These calculated values have been blurred a little, so none is exact.

The binding energy (positive if they attract) (Mg_Si(+1) + N_O(+1) → Mg_Si–N_O(+2)) obtained with approximate hybrid DFT (HSE06) for a Mg_Si-N_O pair in alpha-quartz silica (remark: Mg_Si–N_O can rearrange into a lower defect; the host may rearrange around Mg_Si(+1); a lower state of Mg_Si(+1) may be missing) is 4.9 eV.
Approximate DFT (r2SCAN) predicts the binding energy (positive if they attract) (C_O(+2) + Ti_Hf(0) → C_O–Ti_Hf(+2)) for a C_O-Ti_Hf pair in monoclinic ordered Hf0.5Zr0.5O2 (Pc, alloy with ordered site occupancy) to be 1.3 eV.
Approximate DFT (r2SCAN) metastable transition level above valence band (+1/0) for a Se_As-Si_Ga pair in gallium arsenide: 0.87 eV.
System: MgTiO3 (0001) on MgGeO3 (110); functional: approximate r2SCAN+rVV10 with HSE06 band edges; valence offset (film less substrate): about -0.2 eV.
This section concerns an Al_Si-N_C pair in 3C-silicon carbide (F-43m) (remark: Al_Si(0) may not be converged), whose binding energy (positive if they attract) (between neutral defects) in approximate hybrid DFT (HSE06) is about 2.63 eV.
Applied to a Σ13(510) GB in W with Cl_i (site 1) + Cl_i (site 2), approximate r2SCAN (VASP, on a learned potential's structure, coarse mesh) gives the segregation energy per defect as about -3.00 eV.
Our approximate PBE0 estimate of the transition level above valence band (0/-2) for a Li_Be-H_i pair in α-beryllium oxide is 6.37 eV.
If you need the transition level above valence band (+2/+1) for N on O's site next to a vacancy of Y in cubic Y2O3 (Ia-3), approximate hybrid DFT (HSE06) gives about 2.21 eV.
Approximate DFT (r2SCAN) puts the segregation energy (from the interior of Si) for substitutional Ga on Ge or Si sites at the Si0.5Ge0.5/Si(001) interface (0.84×10¹⁴/cm²) (remark: the alloy is an ordered stand-in) at about -0.3 eV.
The table lists the approximate r2SCAN+rVV10 with HSE06 band edges hole barrier for Hf3Te2 (001) on a CdTe (110) substrate (remark: this method failed a lab check: a barrier's change between two metals on one substrate) as about 1.41 eV.
The shift of the electron barrier that approximate HSE06 + spin-orbit coupling assigns to the Se dopant on the Si site coordinated to 5 Ti and 2 Ge in an amorphous Ti0.50(Si,Ge)0.50 contact layer on Si0.5Ge0.5 (site 15 of wide sample 9) (remark: the film changed) is -0.1 eV.
Evaluating the binding energy (positive if they attract) (between neutral defects) for a Li_Be-V_O pair in wurtzite beryllium oxide (P63mc) with approximate hybrid DFT (HSE06) gives about 4.6 eV.
Our approximate hybrid DFT (HSE06) estimate of the binding energy (positive if they attract) (between neutral defects) for an Al_Ga-H_i pair in gallium nitride is 0.2 eV.
Modelling As migration by the vacancy mechanism in C (Fd-3m, diamond-cubic, on C's site, paired with a vacancy of C, charge -1) (remark: r2SCAN's barrier changed by -0.77 eV from the smaller supercell to the larger, so it may not be converged in the cell's size) with approximate DFT (r2SCAN), one finds that the top of the highest hop in which the guest moves is 8.29 eV.
We consider the Pd2Ga/GaN (0001) metal-semiconductor junction (remark: this method failed its lab check), for which the approximate r2SCAN with HSE06 band edges electron barrier is about 1.2 eV.
